Output of a DFT surrogate.

[ML-r2SCAN+D3] amorphous Ge25Si18As18S39 (remark: a learned potential made the glass): E_form = -0.2 eV/atom
[ML-r2SCAN+D3] amorphous Sb35Se65 (remark: a learned potential made the glass): E_form = -0.2 eV/atom
[ML-r2SCAN+D3] amorphous As26Sb18Ge9Se39Te8 (remark: a learned potential made the glass): E_form = 0.0 eV/atom
[ML-r2SCAN+D3] amorphous As16Se84 (remark: a learned potential made the glass): E_form = 0.1 eV/atom